Output of a DFT surrogate for materials that may not exist (not calculations).

1. BSe (boron monoselenide) (Pmm2, orthorhombic), S-on-Se substitution ($\mathrm{S_{Se}}$), in the growth that favours it most: ML-r2SCAN+rVV10 with HSE06 band edges (remark: further charges may be stable) formation energy with the Fermi level at midgap 0.2 eV
2. InTaO$_4$ (indium orthotantalate) (I4$_1$/a, tetragonal), W-on-Ta substitution ($\mathrm{W_{Ta}}$), in the growth that favours it most: ML-r2SCAN with HSE06 band edges (remark: further charges may be stable) formation energy with the Fermi level at midgap -0.5 eV
3. SiC (carborundum) (P6$_3$mc, hexagonal), Fe-on-Si substitution ($\mathrm{Fe_{Si}}$), in the growth that favours it most: ML-r2SCAN with HSE06 band edges (remark: further charges may be stable) formation energy with the Fermi level at midgap 3.3 eV
4. indium selenide In$_6$Se$_7$ (P2$_1$/m, monoclinic), Al at an interstitial site ($\mathrm{Al_{i}}$), in the growth that favours it most: ML-r2SCAN+rVV10 with HSE06 band edges (remark: further charges may be stable) formation energy with the Fermi level at midgap 1.3 eV
5. sodium calcium aluminum phosphide Na$_3$Ca$_3$AlP$_4$ (P6$_3$mc, hexagonal), Si-on-Al substitution ($\mathrm{Si_{Al}}$): an ML model of the study of a defect (r2SCAN, against HSE06's band edges) (remark: further charges may be stable) defect formation energy E$_f$ (E$_F$ at midgap, most favorable chemical potentials) 0.4 eV
6. TlCuZn$_2$As$_2$S$_6$ (I-42m, tetragonal), Ge-on-As substitution ($\mathrm{Ge_{As}}$), in the growth that favours it most: ML-r2SCAN with HSE06 band edges (remark: further charges may be stable) formation energy with the Fermi level at midgap 0.6 eV
7. HgCdS2 (P-4m2), interstitial Cd, in the growth that favours it most: ML-r2SCAN+rVV10 with HSE06 band edges (remark: further charges may be stable) formation energy with the Fermi level at midgap 0.9 eV
8. CdCN2 (P63/mmc), interstitial F: an ML model of the study of a defect (r2SCAN, against HSE06's band edges) (remark: further charges may be stable) defect formation energy E$_f$ (E$_F$ at midgap, most favorable chemical potentials) 1.8 eV